Machine-learning estimates for real and hypothetical materials.

When Hf₆AlAgTeP₃ (No. 189) is calculated with ML-r2SCAN, the least unscreened plasma energy over polarisations is 2.1 eV.

We ran ML-r2SCAN on Hf₄C₂BiTe (No. 187) and found that its least unscreened plasma energy over polarisations is 2.4 eV.

When Zr₄Nb₅In₂ intermetallic (No. 134) is calculated with ML-r2SCAN, the least unscreened plasma energy over polarisations is 2.4 eV.

When V3B2 (P4/mbm) is calculated with ML-r2SCAN, the least unscreened plasma energy over polarisations is 3.8 eV.

We ran ML-r2SCAN on KEuSiS4 (P21/m) and found that its least unscreened plasma energy over polarisations is 0.3 eV.

When Y₃La₂Pt₄Zn₂ intermetallic (No. 59) is calculated with ML-r2SCAN+rVV10, the least unscreened plasma energy over polarisations is 2.2 eV.

When Ca₂Pd₃Ga₄Se (calcium palladium gallium selenide) (No. 115) is calculated with ML-r2SCAN, the least unscreened plasma energy over polarisations is 2.6 eV.

When ordered Zr₀.₂₅Ti₁.₇₅Sc₈C₇N (No. 87) is calculated with ML-r2SCAN, the least unscreened plasma energy over polarisations is 1.7 eV.

When Y₃LuGe₇Pt₄Rh₃ (No. 5) is calculated with ML-r2SCAN, the least unscreened plasma energy over polarisations is 2.5 eV.

We ran ML-r2SCAN on Au₆Zn₅Al intermetallic (No. 12) and found that its least unscreened plasma energy over polarisations is 8.3 eV.

When La₃SiAl₃As₂ (No. 189) is calculated with ML-r2SCAN, the least unscreened plasma energy over polarisations is 2.3 eV.

When Y₂Hf₃Te₂ (yttrium hafnium telluride) (No. 139) is calculated with ML-r2SCAN, the least unscreened plasma energy over polarisations is 1.6 eV.

We ran ML-r2SCAN on VFeRuSi (P4mm) and found that its least unscreened plasma energy over polarisations is 2.1 eV.

We ran ML-r2SCAN+rVV10 on AuSrBi₄ intermetallic (No. 6) and found that its least unscreened plasma energy over polarisations is 3.1 eV.

We ran ML-r2SCAN on SmCoSi3 (I4mm) and found that its least unscreened plasma energy over polarisations is 3.6 eV.

We ran ML-r2SCAN on Be₂ZnCuRh₂ intermetallic (No. 129) and found that its least unscreened plasma energy over polarisations is 4.9 eV.

We ran ML-r2SCAN on Ti₅MnRu₆ intermetallic (No. 71) and found that its least unscreened plasma energy over polarisations is 3.6 eV.

When Pt₂AuZn₆ intermetallic (No. 115) is calculated with ML-r2SCAN, the least unscreened plasma energy over polarisations is 6.5 eV.

When BaMgAgPt₂ intermetallic (No. 119) is calculated with ML-r2SCAN, the least unscreened plasma energy over polarisations is 4.1 eV.

We ran ML-r2SCAN on La₆AgAl intermetallic (No. 139) and found that its least unscreened plasma energy over polarisations is 2.1 eV.

We ran ML-r2SCAN on RhZn₂ intermetallic (No. 62) and found that its least unscreened plasma energy over polarisations is 3.7 eV.

We ran ML-r2SCAN on Ti₂RhPd₅ intermetallic (No. 55) and found that its least unscreened plasma energy over polarisations is 3.2 eV.

We ran ML-r2SCAN on Ti₈Ru₁₃Ge₇ (titanium ruthenium germanide) (No. 1) and found that its least unscreened plasma energy over polarisations is 0.8 eV.

We ran ML-r2SCAN+rVV10 on Ba₃Tl₂Br (barium thallium bromide) (No. 63) and found that its least unscreened plasma energy over polarisations is 0.7 eV.